Estimates for ideal, clean interfaces

Crystal & Theory & Remark & W_sep [J/m²] \\
\hline
Ta(110)/O-ended PtCoO2(01−11) & ML-estimated r2SCAN+rVV10 & this method has passed no lab check, and failed one on pairs that react & 4.49 \\
Pnma LaYO3(001) on P-62m NaO(10-10) & ML-estimated r2SCAN+rVV10 & - & 1.84 \\
L10 MnPt(101) on top of cubic NaCl(100) & ML-estimated r2SCAN+rVV10 & this method failed a lab check: work of separation & 0.43 \\
Fd-3m ZrMo2(111) on Fm-3m LaSb(100) & ML-estimated r2SCAN+rVV10 & - & 2.45 \\
orthorhombic CoGe2(110) on top of orthorhombic K2PtS2(011) & ML-estimated r2SCAN+rVV10 & this method failed a lab check: work of separation & 1.03 \\
hcp Os(0001) on top of orthorhombic Gd3GaO6(110) & ML-estimated r2SCAN+rVV10 & this method failed a lab check: work of separation & 1.53 \\
I4/mmm TaNi2(001) on Pm-3m HoTl(100) & ML-estimated r2SCAN+rVV10 & - & 3.67 \\
TiAl(101)/HfSi(210) & ML-estimated r2SCAN+rVV10 & this method has passed no lab check, and failed one on pairs that react & 3.04 \\
tetragonal AlInP2(100) [zincblende (110)] on top of orthorhombic LaCrO3(001) & ML-estimated r2SCAN+rVV10 & - & 2.1 \\
cubic SrN2O6(100) on top of tetragonal ThOS(001) & ML-estimated r2SCAN+rVV10 & - & 0.53 \\
Ce(001)/V2C(111) & ML-estimated r2SCAN+rVV10 & this method has passed no lab check, and failed one on pairs that react & 3.2 \\
tetragonal MoO2(001) on top of cubic Mo3Ga(111) & ML-estimated r2SCAN+rVV10 & - & 3.41 \\
Al3Sc(111)/BeAl2O4(101) & ML-estimated r2SCAN+rVV10 & this method failed a lab check: a work of adhesion's change between two substrates & 1.43 \\
Cmc21 Ag2GeS3(100) on Fd-3m Ge(110) & ML-estimated r2SCAN+rVV10 & - & 0.73 \\
Ta(110)/Mo2N(001) & ML-estimated r2SCAN+rVV10 & this method has passed no lab check, and failed one on pairs that react & 4.5 \\
cubic TaC(100) on top of Pu2C3-type Y2C3(100) & ML-estimated r2SCAN+rVV10 & - & 1.77 \\